Estimates, from a fitted model

Cu₀.₆Sr₀.₄MnO₃ is associated with an ML-estimated static dielectric constant of 7.3.